Estimated by a model fitted to DFT

Q: What does surrogate HSE06 give for the Cu_i–Te_O center in alpha-quartz SiO2?
A: The pair binding energy (positive = bound) for Te_O^{•} + Cu_i^{••} ⇌ (Te_O–Cu_i)^{•••} is -0.91 eV.

Q: What does ML-predicted HSE06 give for the Sc_Ga–Ca_Ga center in monoclinic Ga2O3?
A: The pair binding energy (positive = bound) for Fermi energy at the conduction band edge is 0.05 eV.

Task: estimate the ML-predicted HSE06 result for the Co_i–Sr_Hf center in ferroelectric orthorhombic HfO2.
Answer: pair binding energy (positive = bound) for Sr_Hf′′ + Co_i′ ⇌ (Sr_Hf–Co_i)′′′ 0.23 eV

Task: estimate the ML-predicted HSE06 result for a defect pair of a vanadium interstitial and In-site Nb in zincblende InP.
Answer: pair binding energy (positive = bound) for Fermi energy at the valence band edge -1.19 eV

Q: What does surrogate HSE06 give for the V_Hf–Na_Zr center in monoclinic hafnium zirconium oxide HfZrO4 (space group Pc, monoclinic) (chemically ordered alloy)?
A: The pair binding energy (positive = bound) for Na_Zr′ + V_Hf′ ⇌ (Na_Zr–V_Hf)′′ is 1.31 eV.

Task: estimate the ML-predicted HSE06 result for S on O's site next to interstitial O in monoclinic ZrO2 (space group P21/c).
Answer: pair binding energy (positive = bound) for S_O^{×} + O_i^{×} ⇌ (S_O–O_i)^{×} 1.53 eV

Q: What does ML-predicted HSE06 give for the V_Ti–N_O center in antiferrodistortive SrTiO3?
A: The pair binding energy (positive = bound) for neutral defects is 3.63 eV.

Q: What does estimated HSE06 give for Mo on Y's site next to interstitial F in cubic Y2O3 (space group Ia-3)?
A: The pair binding energy (positive = bound) for Mo_Y^{•} + F_i′ ⇌ (Mo_Y–F_i)^{×} is 0.5 eV.

Task: estimate the estimated HSE06 result for the F_P–Be_Ga center in cubic GaP.
Answer: pair binding energy (positive = bound) for Be_Ga′ + F_P^{•} ⇌ (Be_Ga–F_P)^{×} 0.89 eV

Q: What does estimated HSE06 give for the V_O–Ti_Sn center in alpha-SnO (space group P4/nmm, tetragonal)?
A: The pair binding energy (positive = bound) for Fermi energy at the conduction band edge is -0.07 eV.

Q: What does estimated HSE06 give for the Ni_i–S_Ge center in Ge-I?
A: The pair binding energy (positive = bound) for S_Ge^{×} + Ni_i^{×} ⇌ (S_Ge–Ni_i)^{×} is 0.46 eV.

Task: estimate the ML-HSE06 result for the Mg_Ti–C_O center in anatase (TiO2).
Answer: pair binding energy (positive = bound) for neutral defects 4.9 eV

Task: estimate the estimated HSE06 result for a vacancy of Si next to interstitial vanadium (V, which isn't a vacancy) in diamond cubic Si (space group Fd-3m).
Answer: pair binding energy (positive = bound) for V_Si′ + vanadium_i^{•} ⇌ (V_Si–vanadium_i)^{×} 2.79 eV

Q: What does ML-predicted HSE06 give for the Cr_i–Ti_W center in tungstenite (WS2) (space group P63/mmc, hexagonal)?
A: The pair binding energy (positive = bound) for Ti_W′′ + Cr_i^{••} ⇌ (Ti_W–Cr_i)^{×} is 2.26 eV.

Task: estimate the ML-predicted HSE06 result for the Be_i–Ba_Al center in θ-Al2O3.
Answer: pair binding energy (positive = bound) for Ba_Al^{•} + Be_i^{••} ⇌ (Ba_Al–Be_i)^{•••} -0.4 eV

Q: What does ML-HSE06 give for the Li_i–Mo_Sn center in rutile SnO2 (space group P42/mnm, tetragonal)?
A: The pair binding energy (positive = bound) for Mo_Sn^{••} + Li_i^{•} ⇌ (Mo_Sn–Li_i)^{•••} is -0.62 eV.